Surrogate-model predictions

According to surrogate HSE06 hybrid DFT, the Be_i–Va_O pair in theta-alumina (remark: shallow levels aren't counted) has a transition level below conduction band (0/-1) of 0.23 eV.